{"compound": "cubic Co (110) on top of rhombohedral BiI3 (0001)", "method": "ML-r²SCAN+rVV10", "remark": "this method failed a lab check", "ideal work of separation [J m⁻²]": 1.07}
{"compound": "cubic Bi12SiO20 (110) on top of cubic BaSnO3 (110)", "method": "ML-r²SCAN+rVV10", "remark": "this method failed a lab check", "ideal work of separation [J m⁻²]": 1.15}
{"compound": "hexagonal HfB2 (0001) on top of tetragonal TaBO4 (110)", "method": "ML-r²SCAN+rVV10", "remark": "this method failed a lab check", "ideal work of separation [J m⁻²]": 2.96}
{"compound": "rhombohedral KPrS2 (0001) on top of monoclinic CaAl4O7 (110), fit 2", "method": "ML-r²SCAN+rVV10", "remark": "this method failed a lab check", "ideal work of separation [J m⁻²]": 0.70}
{"compound": "tetragonal PrOCl (001) on top of tetragonal AlGaAs2 (001) [zincblende (100)]", "method": "ML-r²SCAN+rVV10", "remark": "this method failed a lab check", "ideal work of separation [J m⁻²]": 0.45}
{"compound": "Fd-3m Gd2Sn2O7(110) on R3m GeTe(11-20)", "method": "ML-r²SCAN+rVV10", "remark": "this method failed a lab check", "ideal work of separation [J m⁻²]": 0.63}
{"compound": "trigonal Si3N4 (10-10) on top of tetragonal MoO2 (101)", "method": "ML-r²SCAN+rVV10", "remark": "this method failed a lab check", "ideal work of separation [J m⁻²]": 2.99}
{"compound": "cubic CoSi2 (111) on top of tetragonal Sn (100), fit 3", "method": "ML-r²SCAN+rVV10", "remark": "this method failed a lab check", "ideal work of separation [J m⁻²]": 1.61}
{"compound": "P21/m ZrTe3(001) on F-43m CdS(100)", "method": "ML-r²SCAN+rVV10", "remark": "this method failed a lab check", "ideal work of separation [J m⁻²]": 0.36}
{"compound": "orthorhombic Ca2SnO4 (111) on top of orthorhombic AuSn4 (010)", "method": "ML-r²SCAN+rVV10", "remark": "this method failed a lab check", "ideal work of separation [J m⁻²]": 0.92}
{"compound": "R-3m LaCuO2(01-12) on Fm-3m Co2MnGe(111), fit 4", "method": "ML-r²SCAN+rVV10", "remark": "this method failed a lab check", "ideal work of separation [J m⁻²]": 2.01}
{"compound": "P6/mmm NdGa2(0001) on P4/nmm SrHCl(001)", "method": "ML-r²SCAN+rVV10", "remark": "this method failed a lab check", "ideal work of separation [J m⁻²]": 0.68}
{"compound": "hexagonal VP (10-10) on top of cubic AlP (110), fit 2", "method": "ML-r²SCAN+rVV10", "remark": "this method failed a lab check", "ideal work of separation [J m⁻²]": 1.28}
{"compound": "cubic Na (100) on top of cubic HgPo (110)", "method": "ML-r²SCAN+rVV10", "remark": "this method failed a lab check", "ideal work of separation [J m⁻²]": 1.25}
{"compound": "rhombohedral RbLaO2 (10-14) on top of cubic ZnSe (100)", "method": "ML-r²SCAN+rVV10", "remark": "this method failed a lab check", "ideal work of separation [J m⁻²]": 0.94}
{"compound": "trigonal PtTe2 (0001) on top of cubic AlAs (110)", "method": "ML-r²SCAN+rVV10", "remark": "this method failed a lab check", "ideal work of separation [J m⁻²]": 0.33}
{"compound": "orthorhombic Ni2Si (100) on top of cubic TaN (100)", "method": "ML-r²SCAN+rVV10", "remark": "this method failed a lab check", "ideal work of separation [J m⁻²]": 3.19}
{"compound": "Fm-3m SrF2(110) on I23 Bi12GeO20(100), fit 2", "method": "ML-r²SCAN+rVV10", "remark": "this method failed a lab check", "ideal work of separation [J m⁻²]": 0.59}
{"compound": "monoclinic LaTaO4 (001) on top of tetragonal ThOS (001)", "method": "ML-r²SCAN+rVV10", "remark": "this method failed a lab check", "ideal work of separation [J m⁻²]": 0.76}
{"compound": "cubic ScN (100) on top of orthorhombic GeAsSe (001)", "method": "ML-r²SCAN+rVV10", "remark": "this method failed a lab check", "ideal work of separation [J m⁻²]": 0.45}
{"compound": "F-43m GaSb(110) on P-6m2 MoP(10-10)", "method": "ML-r²SCAN+rVV10", "remark": "this method failed a lab check", "ideal work of separation [J m⁻²]": 1.19}
{"compound": "orthorhombic Sb2S3 (100) on top of tetragonal CuInTe2 (001), fit 2", "method": "ML-r²SCAN+rVV10", "remark": "this method failed a lab check", "ideal work of separation [J m⁻²]": 0.23}
{"compound": "monoclinic XeF4 (10-2) on top of cubic Al (100)", "method": "ML-r²SCAN+rVV10", "remark": "this method failed a lab check", "ideal work of separation [J m⁻²]": 5.67}
{"compound": "TiSi2 (010) [Cmcm] on top of cubic RuGe (100)", "method": "ML-r²SCAN+rVV10", "remark": "this method failed a lab check", "ideal work of separation [J m⁻²]": 3.60}
{"compound": "tetragonal Pt2Si (101) on top of orthorhombic InVO4 (001)", "method": "ML-r²SCAN+rVV10", "remark": "this method failed a lab check", "ideal work of separation [J m⁻²]": 1.22}
{"compound": "cubic LaSb (100) on top of 4H SiC (10-10)", "method": "ML-r²SCAN+rVV10", "remark": "this method failed a lab check", "ideal work of separation [J m⁻²]": 1.76}
{"compound": "tetragonal NbP (103) on top of tetragonal ZrO2 (100)", "method": "ML-r²SCAN+rVV10", "remark": "this method failed a lab check", "ideal work of separation [J m⁻²]": 1.15}
{"compound": "rhombohedral TlErS2 (0001) on top of cubic Rb2SnCl6 (111), fit 2", "method": "ML-r²SCAN+rVV10", "remark": "this method failed a lab check", "ideal work of separation [J m⁻²]": 0.17}
{"compound": "orthorhombic LaAsTe (101) on top of cubic KI (100)", "method": "ML-r²SCAN+rVV10", "remark": "this method failed a lab check", "ideal work of separation [J m⁻²]": 0.35}
{"compound": "orthorhombic FeAl6 (100) on top of cubic Na2O (110)", "method": "ML-r²SCAN+rVV10", "remark": "this method failed a lab check", "ideal work of separation [J m⁻²]": 1.79}
{"compound": "cubic SiGe (110) on top of monoclinic V2O5 (001)", "method": "ML-r²SCAN+rVV10", "remark": "this method failed a lab check", "ideal work of separation [J m⁻²]": 1.74}
{"compound": "P4/nmm AgLaOS(001) on R-3c Ga2O3(10-11)", "method": "ML-r²SCAN+rVV10", "remark": "this method failed a lab check", "ideal work of separation [J m⁻²]": 1.06}